These calculated values have been blurred a little, so none is exact.

We report the approximate DFT (r2SCAN) migration energy barrier Em parallel to the (0 0 1) plane for H_i migration in hexagonal boron nitride (singly negative) as 0.1 eV.
Q: What is the approximate DFT (r2SCAN) three-dimensional migration energy for K_i migration in zinc-blende boron arsenide (singly positive)? A: about 1.09 eV.
For Ca_i migration in zinc oxide (doubly positive) (remark: In r2SCAN a form with the displaced host atom further from the guest, or the host further rearranged, lies up to 0.3 eV below the lowest compact form), the migration energy barrier Em parallel to the (0 0 1) plane at the approximate DFT (r2SCAN) level of theory is 0.6 eV.
For N_i migration in C54 titanium disilicide, the approximate DFT (r2SCAN) Em along [0 1 1] is 0.68 eV.
For F migration by the interstitial mechanism in ZrSiO4 (I41/amd, zircon-type, charge +1) (remark: At the highest saddle the closed shell isn't the lowest electronic state), the Em along [0 1 0] expected from approximate DFT (r2SCAN) is 1.6 eV.
This section concerns Ti_i migration in rutile tin dioxide (triply positive, unpaired electrons: 1) (remark: At the lowest form or the saddle a carrier is only weakly bound, and spreads over much of the supercell), whose Em along [0 0 1] in approximate DFT (r2SCAN) is about 0.53 eV.
